Machine-learning estimates, not calculations

[surrogate r2SCAN+rVV10] Fm-3m vanadium dihydride (110)/P6/mmm zirconium diboride (10-11) interface: ideal work of separation (W_sep) = 3.26 J/m^2
[surrogate r2SCAN+rVV10] P63/mmc ruthenium(10-10)/P42/mnm iridium oxide (101) interface: ideal work of separation (W_sep) = 4.21 J/m^2